Estimates, from a fitted model

Columns: ML-estimated bandgap [eV]; ML-estimated melting point [K]; ML-estimated shear modulus [GPa]
La2Ga0.33PO2.5S2.5: 2.98 1600 35.4
Na₃Zn(SmO₂)₅: 4.50 1800 51
EuCs₄I₆: 3.19 920 5.9
Al₀.₉₂In₀.₀₈As₀.₇₅Sb₀.₂₅: 1.74 1500 36.9
Zn₀.₆Mg₀.₄Ga₂O₄: 4.67 2000 81
La₂Pt₂S₅: 1.26 1700 36.2
Dy2Sn0.04Ge1.96S7: 2.52 1300 24.0
Zn₈SnSe₃S₇: 2.45 1500 27.3